Output of a DFT surrogate for real and hypothetical materials (not calculations)

When amorphous Ge18Te57S25 is calculated with ML-r2SCAN with HSE06's shift (remark: a learned potential made the glass; this method failed a lab check), the estimated Tauc gap is 0.78 eV.
When amorphous Ge0.43As0.29Se0.28 is calculated with ML-r2SCAN with HSE06's shift (remark: a learned potential made the glass; this method failed a lab check), the estimated Tauc gap is 0.65 eV.
We ran ML-r2SCAN with HSE06's shift on amorphous Se0.73Ge0.23S0.04 (remark: a learned potential made the glass; this method failed a lab check) and found that its estimated Tauc gap is 1.78 eV.
When amorphous Se0.62Sb0.21Ge0.17 is calculated with ML-r2SCAN with HSE06's shift (remark: a learned potential made the glass; this method failed a lab check), the estimated Tauc gap is 1.58 eV.
When amorphous Si0.51Ga0.28Zr0.21 is calculated with ML-r2SCAN with HSE06's shift (remark: a learned potential made the glass; this method failed a lab check), the estimated Tauc gap is 2.00 eV.
When amorphous B51Co32Te17 oxide is calculated with ML-r2SCAN with HSE06's shift (remark: a learned potential made the glass; this method failed a lab check), the estimated Tauc gap is 4.11 eV.
When amorphous Te0.54Hf0.41Se0.05 is calculated with ML-r2SCAN with HSE06's shift (remark: a learned potential made the glass; this method failed a lab check), the estimated Tauc gap is 1.78 eV.
We ran ML-r2SCAN with HSE06's shift on amorphous Al0.8Bi0.2Ox (remark: a learned potential made the glass; this method failed a lab check) and found that its estimated Tauc gap is 4.27 eV.
When amorphous Se0.8Sb0.12Ge0.08 is calculated with ML-r2SCAN with HSE06's shift (remark: a learned potential made the glass; this method failed a lab check), the estimated Tauc gap is 1.43 eV.
When amorphous Se0.63As0.29Ge0.08 is calculated with ML-r2SCAN with HSE06's shift (remark: a learned potential made the glass; this method failed a lab check), the estimated Tauc gap is 1.67 eV.
When amorphous Ge0.47Ti0.27Zr0.17Si0.09Ox is calculated with ML-r2SCAN with HSE06's shift (remark: a learned potential made the glass; this method failed a lab check), the estimated Tauc gap is 4.65 eV.
We ran ML-r2SCAN with HSE06's shift on amorphous hafnium niobium germanium oxynitride (Nb/(Hf+Nb+Ge) = 0.16, Ge/(Hf+Nb+Ge) = 0.1, N/(N+O) = 0.07) (remark: a learned potential made the glass; this method failed a lab check) and found that its estimated Tauc gap is 3.97 eV.